# Estimates from a network trained on simulations (not calculations)

## Ca2O2(111) slab in Cmce
ML-PBEsol results
IP: 4.0 eV

## SeO2Cl2 in Pnma
ML-r2SCAN results
clamped-ion dielectric permittivity ε(∞): 3.0

## AgGa2AsSe2 in I-4m2
ML-HSE06+D3 results
estimated band gap E_g: 1.0 eV

## KGdP4O12 in C2/c
ML-r2SCAN results
valence-band hole effective mass: 15 m_0

## Sc2ZrAlC in P4/mmm
ML-r2SCAN results
bulk modulus B_0: 120 GPa

## Ti2AgZn3 in P4/m
ML-r2SCAN results
ħω_p: 3.0 eV

## Lu6ScZn3SbO15 in P-1
ML-r2SCAN and HSE06 results
static k value: 17

## La6ScIn2 in C2/m
ML-r2SCAN results
electron-phonon resistivity at 300 K: 152 micro-ohm cm

## CaSc4ZrN6 in C2/m
ML-HSE06 results
estimated band gap E_g: 1.0 eV

## CdTc in contact with a-HfO2
ML-r2SCAN results
remark: a learned potential made the glass; this method failed a lab check
gate electrode EWF: 3.8 eV

## C8H10FeN4O6Te2 in P-1
ML-r2SCAN+rVV10 results
m_e*: 4 m_0

## K2Lu2BeZnTe6 in Pmn21
ML-r2SCAN results
valence-band hole effective mass: 0.5 m_0